Estimates, from a fitted model

Columns: ML-estimated melting point T_m [K]; ML-estimated volume per atom V₀ [Å³]
Hf4Te17 (hafnium telluride) | 1241, 31.6
Ta5Ga3Pt15Rh3 intermetallic | 1878, 15.17
Br6Fe4Te | 793, 26.3
NCl3 | 192, 25.0
Cs4SiF8 | 861, 20.8
Y2Se3 (yttrium selenide) | 1883, 27.8
La2TiMn2Cd6 | 1098, 22.5
FeSb (iron antimonide) | 1295, 17.70
InBrF2 | 947, 20.0
Cs3EuCl6 (cesium europium chloride) | 968, 38.3
DySCl [#59] | 1488, 26.4
Sb2Rh3SSe | 1286, 18.45
Sb0.32Bi0.68SeI | 785, 31.9
K3LuAs2O8 | 1526, 15.72
ScPb2 intermetallic | 1144, 25.5
AuS (gold sulfide) | 858, 21.0
HfPt2 | 2415, 16.83
BaGa(PS3)2 [#13] | 1106, 23.9
Tl2SnP2S6 [P-3] | 818, 25.2
CuMg(SiO3)2 | 1598, 10.52
OsN (osmium nitride) | 1982, 10.23
Rb3O | 641, 49.5
Yb2Pt intermetallic | 1479, 26.1